{"formula": "MnCa2As2", "sg": "Cmc21", "xc": "ML-r²SCAN", "electronic permittivity": 9}
{"formula": "PdLa2RaO5", "sg": "P4/mbm", "xc": "ML-r²SCAN", "electronic permittivity": 5.2}